The numbers that follow are not calculations or measurements: all are machine-learned estimates of what the specified method would give. Some random noise has been added.

The ML-HSE06 binding energy (neutral pair relative to its separate neutral parts, positive if bound) for a substitutional Zr atom in the first coordination shell of a single C atom replacing Ge in Ge is 1.8 eV.
Turning to the Ru_Ge substitutional defect paired with Zn on the Ge sublattice at nearest-neighbour distance in SiGe (F-43m), the ML-HSE06 pair binding energy (energy of the isolated neutral defects minus that of the neutral pair) amounts to about 0.3 eV.
According to ML-HSE06, the binding energy (separated minus paired, all defects neutral) for the first-neighbour pair formed by Sc occupying one Si site and a single Ti interstitial in Si equals about 2.0 eV.
Density functional theory with ML-HSE06 puts the binding energy (separated minus paired, all defects neutral) for Cd on the Ge sublattice and an extra S atom between lattice sites side by side in SiGe (F-43m) at about 1.4 eV.
ML-HSE06 pair binding energy (energy of the isolated neutral defects minus that of the neutral pair) for a defect pair in Ge with substitutional Ag next to the N_i defect: 0.9 eV.
The ML-HSE06 functional places the neutral complex binding energy for Pt on a host lattice site and vanadium at an interstitial site on neighbouring sites in Si (Fd-3m) at 1.85 eV.
In the ML-HSE06 description of a single Au interstitial added to the dopant-decorated vacancy Te3V in silicon (remark: all defects neutral), the interstitial-to-cluster binding energy is about 2.4 eV.
In this work, the interstitial trapping energy for a dopant-vacancy complex of composition Ge3V in silicon after capturing a single Zn interstitial (remark: all defects neutral) at the ML-HSE06 level is 4.49 eV.
Result for the Nb-on-Si substitution and a substitutional Ga atom side by side in silicon, ML-HSE06 level, neutral-pair binding energy: 0.97 eV.
When the Mn interstitial attached to a monovacancy with four B substituted in its first shell in germanium is treated with ML-HSE06, the interstitial binding energy (relative to the existing neutral cluster and a distant neutral interstitial, positive if bound) is about 3.08 eV.
The ML-HSE06 value of the pairing energy (isolated neutral defects minus neutral pair, positive if bound) for SiGe (F-43m) containing the Pt-on-Si substitution and C substituting for Ge as nearest neighbours is 0.5 eV.
The ML-HSE06 value of the interstitial binding energy (relative to the existing neutral cluster and a distant neutral interstitial, positive if bound) for Ge containing an interstitial Ag atom attached to a single Bi3V defect is about 1.50 eV.
Density functional theory with ML-HSE06 puts the defect-defect binding energy for interstitial Au and substitutional In on the Ge site side by side in SiGe, ordered as zinc blende (the real alloy is random) (remark: all defects neutral) at 0.9 eV.
Next is an interstitial Au atom immediately neighbouring the V_Si defect in SiGe, ordered as zinc blende (the real alloy is random), where ML-HSE06 puts the defect-pair binding energy (all species neutral, positive for attraction) at 3.4 eV.
Next is a complex of a substitutional Ni atom and the Nb-on-Ge substitution at nearest-neighbour separation in Ge (Fd-3m), where ML-HSE06 puts the neutral-state binding energy at 1.5 eV.
With ML-HSE06, the sequential binding energy (energy with which the preformed neutral cluster holds one further neutral interstitial) for silicon containing the F_i defect attached to a complex of one vacancy and four C on adjoining lattice sites is about 1.63 eV.
In this work, the trapping energy (energy released when the neutral cluster binds one more neutral interstitial) for the complex formed when an interstitial Nb atom joins a single Be4V defect in silicon at the ML-HSE06 level is 2.0 eV.
The ML-HSE06 number for the stepwise interstitial binding energy of silicon containing the Ti_i defect attached to the SeV cluster (remark: all defects neutral) is about 2.80 eV.
